Approximate values from a learned model for real and hypothetical materials (not first-principles results).

P12H32O22Yb2 [P-1] by ML-r²SCAN+rVV10 -> band gap pressure coefficient 8 meV/GPa
AgCrZrS4 [Imma] by ML-r2SCAN -> band gap pressure coefficient -31 meV/GPa
C12H14CoAs4O5Se2 [P-1] by ML-r²SCAN+rVV10 -> band gap pressure coefficient -40 meV/GPa
LiHgSi3B3O12 [P-1] by ML-r2SCAN -> band gap pressure coefficient 39 meV/GPa
Sr7CaV16O48 [Pnna] by ML-r2SCAN -> band gap pressure coefficient 7 meV/GPa
AlMoO4 [P2_1/c] by ML-r²SCAN+U -> band gap pressure coefficient -6 meV/GPa
MgCr2PbSe6 [R3] by ML-r2SCAN -> band gap pressure coefficient 4 meV/GPa
LiNiPO4 [Cmcm] by ML-r²SCAN+U -> band gap pressure coefficient 18 meV/GPa